Estimates only: a machine-learned model predicted what each named method would give, and no value below is a calculation or measurement. Some random noise has been added.

The entry for Pb(111) on Nb-terminated NbB₂(0001) with 1.14 ML of Zr between them (remark: not checked against measurements) records the surrogate DFT-r2SCAN film-substrate work of separation (including relaxation, with the impurity remaining on the surface where it is more stable) as 1.9 J m-2.
Density functional theory with surrogate DFT-r2SCAN puts the work of separation after relaxation for the RuAl(110)/VC(110) boundary decorated with O at 8.3 atoms per nm² (remark: not checked against measurements) at 1.8 J m-2.
Note that the surrogate DFT-r2SCAN relaxed work of adhesion for Cu(111) on corundum-structured Al₂O₃(112̄0) with 1.2e15 O atoms per square centimetre trapped beneath the film (remark: not checked against measurements) is about 0.9 J m-2.
The value we adopt for the surrogate r2SCAN+rVV10 relaxed work of separation of the Na(110)/BaO(001) interface after the addition of S impurities at 5.7e14 cm⁻² (remark: this method failed a lab check: a work of adhesion's change between two substrates) is 0.33 J m-2.
Question: For Au(001)/Al-terminated Nb₂AlC(0001) with 2/3 ML of Si between film and substrate (remark: not checked against measurements), what is the work of separation after relaxation in surrogate DFT-r2SCAN? Answer: about 1.97 J m-2.
Next is the Ni(001)/tetragonal zirconia-structured HfO₂(101) junction incorporating 13.4 C atoms per square nanometre (remark: not checked against measurements), where surrogate DFT-r2SCAN puts the relaxed film-substrate work of separation at 0.1 J m-2.
Method: surrogate DFT-r2SCAN; property: relaxed adhesion energy (work per area to split the interface, minimized over which surface keeps the impurity); structure: the interface between Na(110) and SnO(001) containing Al at 3.5 atoms per nm² (remark: not checked against measurements); value: 0.3 J m-2.
Modelling Sb(0001) on Pd₂Si(112̄1) with B at 0.43 monolayer coverage between them (remark: this method has passed no lab check, and failed one on pairs that react) with surrogate r2SCAN+rVV10, one finds that the film-substrate work of separation (including relaxation, with the impurity remaining on the surface where it is more stable) is 1.1 J m-2.
